Machine-learning estimates for real and hypothetical materials.

We ran ML-HSE06 on a learned potential's paths on Y migration by the interstitial mechanism in YVS4 (space group I41/amd) (charge: 3, path: the easiest) and found that its migration energy is 1.09 eV.